Machine-learning estimates, not calculations

HfSe₃ (101) [P2₁/m] covered by CuInS₂ (110) [I-42d] by estimated r2SCAN+rVV10 -> W_sep 0.44 J/m2